Machine-learning estimates, not calculations

formula & symmetry & case & method & remark & result \\
\hline
polar orthorhombic HfO$_2$ & Pca2$_1$, #29 & O–Mn complex (O$_{i}$–Mn$_{i}$) & ML-predicted hybrid DFT (HSE06) & shallow levels aren't counted & E$_c$ − ε(2-/-) 1.99 eV \\
monoclinic ZrO$_2$ & - & O–Fe complex (O$_{i}$–Fe$_{Zr}$) & ML-predicted hybrid DFT (HSE06) & shallow levels aren't counted & ε(4-/3-) − E$_v$ 3.69 eV \\